Machine-learning estimates, not calculations

According to ML-HSE06, substitutional manganese on the boron site complexed with the nitrogen self-interstitial (Mn_B–N_i) in zinc-blende BN (remark: shallow levels aren't counted) has a (1-/2-) double acceptor level above the valence band of 4.74 eV.

According to ML-predicted HSE06, substitutional tantalum on the zirconium site complexed with the zirconium self-interstitial (Ta_Zr–Zr_i) in monoclinic ZrO2 has an E_bind for (Ta_Zr-Zr_i)[2+] formed from Ta_Zr[1+] + Zr_i[1+] (energy released on pairing) of 0.32 eV.

At the ML-HSE06 level, fluorine in an interstitial position complexed with manganese in an interstitial position (F_i–Mn_i) in zinc-blende GaP shows an E_bind for (F_i-Mn_i)[1-] formed from F_i[1-] + Mn_i[0] (energy released on pairing) of 0.38 eV.

According to ML-predicted HSE06, Be on In's site next to Hf on In's site in bixbyite In2O3 (Ia-3) has an E_bind for (Be_In-Hf_In)[1+] formed from Be_In[0] + Hf_In[1+] (energy released on pairing) of 0.2 eV.

At the ML-r2SCAN level, the strontium–vacancy pair moving on the indium sublattice in zinc-blende InP (4- charge state) shows a migration barrier of 2.01 eV.

According to ML-predicted HSE06, a boron vacancy complexed with cobalt in an interstitial position (V_B–Co_i) in cubic BAs (F-43m) (remark: shallow levels aren't counted) has a (1-/2-) double acceptor level above the valence band of 1.19 eV.

At the ML-HSE06 level, substitutional iron on the gallium site complexed with substitutional silicon on the oxygen site (FeGa–SiO) in monoclinic Ga2O3 (remark: shallow levels aren't counted) shows a (3+/1+) transition level above the valence band of 2.43 eV.

According to estimated HSE06, substitutional sodium on the germanium site complexed with lithium in an interstitial position (Na_Ge–Li_i) in rutile GeO2 (P42/mnm) has an E_bind for (Na_Ge-Li_i)[1+] formed from Na_Ge[0] + Li_i[1+] (energy released on pairing) of 0.65 eV.

According to ML-estimated HSE06, substitutional silicon on the hafnium site complexed with carbon in an interstitial position (Si_Hf–C_i) in monoclinic HfO2 has an E_bind for (Si_Hf-C_i)[1+] formed from Si_Hf[0] + C_i[1+] (energy released on pairing) of 2.36 eV.

According to ML-estimated HSE06, Ti on Ga's site next to interstitial Be in wurtzite GaN (P63mc) (remark: shallow levels aren't counted) has a (2+/1+) double donor level above the valence band of 2.88 eV.

According to estimated HSE06, Lu on Sn's site next to Na on Sn's site in alpha-SnO (P4/nmm) has an E_bind for (Lu_Sn-Na_Sn)[0] formed from Lu_Sn[1-] + Na_Sn[1-] + 2 h⁺ (energy released on pairing) of 0.22 eV.

At the surrogate HSE06 level, chlorine in an interstitial position complexed with the nitrogen self-interstitial (Cl_i–N_i) in wurtzite AlN (P63mc) shows an E_bind for (Cl_i-N_i)[1+] formed from Cl_i[1+] + N_i[0] (energy released on pairing) of 1.25 eV.